Rough figures, taken from calculations and perturbed at random

{"compound": "w-AlN", "system": "extra N atom between lattice sites and the N_i defect side by side", "method": "approximate HSE06", "equilibrium binding energy at the valence band's top [eV]": 0.59}